Sr3Al2P4 (space group C2/c) by ML-r²SCAN+rVV10 => hole effective mass 0.54 m_0